Neural-network predictions.

Mn1 Si2 Y1 [#63]; ML-PBEsol; ρ(300 K) 83 μΩ·cm
amorphous Ti0.94Al0.06O1.77N0.133; ML-r2SCAN+rVV10 (remark: a learned potential made the glass); Young's modulus E 135 GPa
amorphous As63Sn8Sb5Te24; ML-r2SCAN+rVV10 (remark: a learned potential made the glass); Young's modulus E 27.6 GPa
Fe5Zn4Si [P4/mmm], (111) surface; ML-RPBE; ΔE_CO* (RPBE) -1.49 eV
amorphous P38Zr36Hf26 oxide; ML-r2SCAN+rVV10 (remark: a learned potential made the glass); Young's modulus E 87 GPa
Ba12Sc2Si3Pd10 [C2/m]; ML-r²SCAN; estimated band-gap energy 0.00 eV
Al2 Hf1 Mg2 O9 Os1 [#4]; ML-r²SCAN; electron effective mass 7.6 m_e
RbNiO2 [I-42d], (102) surface, from the bulk band edges; ML-r2SCAN+U; ionization potential (IP) 4.36 eV
amorphous Zr54Si46; ML-r²SCAN (remark: a learned potential made the glass; the modulus is about 15% above a fully relaxed glass's); Young's modulus E 143 GPa
LaH2/GaAs (100) contact; ML-r2SCAN with HSE06 band edges (remark: this method failed a lab check); electron Schottky barrier 0.26 eV
C1 Si1 [#186], Cu-on-Si substitution (Cu_Si); ML-HSE06 (remark: further charges may be stable); charge-state transition level (0/-) referenced to the VBM 1.05 eV
ZnSb2O6 (100)/BaPdS2 (110) heterostructure; ML-r2SCAN+rVV10 with HSE06 band edges; valence band step from BaPdS2 to ZnSb2O6 -2.71 eV
Au15 Hf1 Mo3 Os1 [#13]; ML-r²SCAN (remark: without LO-TO splitting); highest-frequency Γ mode without LO–TO splitting 206 cm-1
C15H12N2O4S [#2]; ML-r²SCAN; electron effective mass 8.3 m_e
TaON [C2/m], interstitial Cd; an ML model of the study of a defect (r2SCAN, against HSE06's band edges, with one trapped carrier's self-interaction removed) (remark: further charges may be stable); defect formation energy for a midgap Fermi level, minimized over the allowed atomic chemical potentials 0.07 eV
As3 Cu2 Y1 Zr1 (0001) surface [#160]; ML-RPBE; ΔE_OOH* (RPBE) 4.24 eV